crystal & space group & case & functional & remark & result \\
\hline
Fe$_{3}$InO$_{6}$ & R$\bar{3}$ & - & ML-r²SCANh & - & density 5.7 g/cm³ \\
BaMgRu$_{2}$O$_{8}$ & R$\bar{3}$ & - & ML-r²SCAN shifted to the HSE06 gap & - & refractive index at 589 nm (across c) 2.2 \\
YPdCu$_{2}$Ga$_{2}$ & Cmmm & - & ML-r²SCAN & - & bulk over shear modulus 2.2 \\
hexagonal MoSe$_{2}$(0001) covered by rhombohedral CuAlO$_{2}$(11$\bar{2}$0), fit 2 & - & - & ML-r²SCAN+rVV10 & - & shortest distance across 2.8 Å \\
Ca$_{2}$ZnMg$_{3}$Sn$_{2}$O$_{12}$ & P4$_{2}$/n & - & ML-r²SCAN+U & - & density 4.7 g/cm³ \\
Hf$_{3}$Zr$_{2}$Fe$_{2}$ & C2/m & - & ML-r²SCAN & - & formation energy with spin-orbit coupling 0.0 eV/atom \\
CuTiSbO$_{5}$ & P$\bar{1}$ & - & ML-r²SCAN+SOC & - & conduction spin splitting coefficient α 0.000 eV Å \\
MnNi$_{2}$ & I4$_{1}$/amd & - & ML-r²SCAN & - & interband ε2 (0.75 eV) 32 \\
Ni$_{9}$RuCu$_{2}$ & P$\bar{3}$m1 & - & ML-r²SCAN & - & Young's modulus 250 GPa \\
Cu$_{2}$CoCaBa$_{2}$O$_{6}$ & P$\bar{1}$, #2 & - & ML-r²SCAN & - & largest atomic moment 2.4 μB \\
Ti9VB2Sb6 & P312 & - & ML-r²SCAN & - & elastic constant (C13) 57 GPa \\
Sb4(P2Se6)3 & P21/c & F on Se's site, in the growth that favours it most & ML-r²SCAN+rVV10 with HSE06 band edges & further charges may be stable & formation energy with Fermi level at valence band top (charge +1) -0.3 eV \\